Machine-learning estimates for known or invented materials (not simulated directly).

ML-r2SCAN+U gives RaNiO₃ in #10 a heat of formation of -1.73 eV atom⁻¹.

ML-hybrid DFT (HSE06) predicts that Mg₂ZnS₃ in #9 has a heat of formation of -1.37 eV atom⁻¹.

ML-DFT (r2SCAN) gives Na8Pu2Zr6RuS18 in P-1 a heat of formation of -1.73 eV atom⁻¹.

ML-DFT (r2SCAN) gives Ca3Ag2Sn4 in C2/m a heat of formation of -0.52 eV atom⁻¹.

ML-DFT (r2SCAN) gives W₂Si₃O₁₂ in #198 a heat of formation of -2.65 eV atom⁻¹.

ML-r2SCAN+U predicts that ZnMn₄F₁₀ in #166 has a heat of formation of -2.87 eV atom⁻¹.

ML-DFT (r2SCAN) predicts that V10GaGe7 in Pnma has a heat of formation of -0.35 eV atom⁻¹.

ML-r2SCAN+rVV10 predicts that Ba₆Al₆Si₃Hg₃As₁₆ in #122 has a heat of formation of -0.76 eV atom⁻¹.

ML-DFT (r2SCAN) predicts that Sr₃CrGaGe₃N₉ in #176 has a heat of formation of -0.61 eV atom⁻¹.

ML-DFT (r2SCAN) predicts that ZrTiNb₂O₆N₂ in #2 has a heat of formation of -2.73 eV atom⁻¹.

ML-r2SCAN+U predicts that Ra₄FeRuI₈ in #65 has a heat of formation of -1.51 eV atom⁻¹.

ML-DFT (r2SCAN) predicts that Ti₃AlO in #31 has a heat of formation of -1.33 eV atom⁻¹.